## a-Si27.6Sc9.2O51.9N11.4
ML-HSE06 results
remark: a learned potential made the glass
estimated bandgap energy with band tails included: 4.58 eV